# Properties predicted by machine learning for possibly hypothetical materials (not calculations)

ML-r²SCAN+rVV10 with HSE06 band edges gives the NbS2/1L-ZrSe2 contact (remark: this method failed a lab check) an electron barrier of 1.0 eV.
ML-r2SCAN meta-GGA predicts that the (111) facet of Cu18O17(O2) (P1, no. 1) has an ionization energy of 5.7 eV.
ML-r2SCAN meta-GGA gives the (100) facet of Y2RuAl (P4/mmm, no. 123) a work function of 3.4 eV.
ML-r2SCAN meta-GGA predicts that La2Y2Fe3NiGe8 (Immm, no. 71) has a plasma frequency of 1.8 eV.
ML-HSE06 + SOC predicts that the interface of InxAl1−xAs (x = 0.75) with In0.875Ga0.125As0.625P0.375 grown on Al0.6875Ga0.3125As(001) (remark: this method failed a lab check) has an electron barrier from the first layer into the second of -0.2 eV.
ML-r2SCAN meta-GGA gives Zr5ZnCu3 (P63/mcm) an estimated band gap of 0.0 eV.
ML-r2SCAN meta-GGA gives CaYMn4Ge4 (P4/mmm, no. 123) a shear modulus of 52 GPa.
ML-r2SCAN meta-GGA predicts that AgAlIr2O6 (Pnma, no. 62) has a formation energy of -1.3 eV/atom.
ML-r²SCAN+rVV10 gives B10H2Ir2O2S2 (P21, no. 4) a mean electron effective mass of 1.2 m_e.
ML-r²SCAN with HSE06's shift predicts that melt-quenched amorphous Si–B–Al–Zr–O–N (20.5 at.% Si, 13.7 at.% B, 4 at.% Al, 2 at.% Zr, 35.8 at.% O and 23.9 at.% N) (remark: a learned potential made the glass; this method failed a lab check) has an estimated Tauc gap of 4.3 eV.
ML-HSE06 hybrid DFT gives the (100) facet of Al3BC3 (P4/mmm, no. 123) (from the bulk band edges) an ionization energy of 4.6 eV.
ML-r²SCAN with HSE06 band edges gives IrSn on BeTe(001) (remark: this method failed a lab check) an electron barrier of 1.9 eV.
ML-r2SCAN meta-GGA gives rubidium(I) oxide (Pnma, no. 62) (at 300 K) an isotopically pure lattice thermal conductivity of 0.9 W/(m K).
ML-r2SCAN meta-GGA predicts that the (001) facet of La6Ir3Se (P21/m, no. 11) has a work function of 2.8 eV.
ML-r2SCAN meta-GGA gives MgAl2SiN4 (Pmn21, no. 31) an estimated band gap of 4.9 eV.
ML-r²SCAN+rVV10 with HSE06 band edges gives antisite Zn on the Ag sublattice (Zn_Ag) in ordered YZnAgTe2.25Se0.75 (P-6m2, no. 187) (remark: further charges may be stable) a transition level above valence band (+1/0) of 1.1 eV.
ML-HSE06 + SOC gives InAs/Zn0.5Cd0.5Se0.5625Te0.4375 on InAs0.8125Sb0.1875(001) (remark: this method failed a lab check) an electron barrier from the first layer into the second of 0.8 eV.
an ML model of a dielectric-dependent hybrid + SOC predicts that the interface of BaxSr1−xHfO3 (x = 0.5) with La0.5Y0.5Al0.5Sc0.5O3 grown on PbSnO3(001) (remark: this method failed a lab check) has a hole barrier from the first layer into the second of -0.5 eV.
ML-r2SCAN meta-GGA gives rhodium containing dissolved fluorine at 500 kelvin a free energy of segregation to grain boundaries of -1.4 eV.
ML-r²SCAN+rVV10 with HSE06 band edges predicts that a Mg-for-Ga substitution (Mg_Ga) in Ba2YGaTe5 (Cmc21, no. 36) (in the growth that favours it most) (remark: further charges may be stable) has a formation energy with Fermi level in mid gap of 0.3 eV.
ML-r²SCAN+rVV10 gives melt-quenched amorphous InSiSe (atomic ratio In:Si:Se = 51:13:36) (remark: a learned potential made the glass) a formation energy of -0.3 eV/atom.
ML-r2SCAN meta-GGA predicts that Li3In3AsP3 (Fm-3m, no. 225) has an electronic permittivity of 11.
ML-r2SCAN meta-GGA predicts that La6OGa2 (P-62m, no. 189) has a plasma frequency of 2.1 eV.
ML-r2SCAN meta-GGA gives Cs4InSn2Bi (C2/c, no. 15) an electronic permittivity of 8.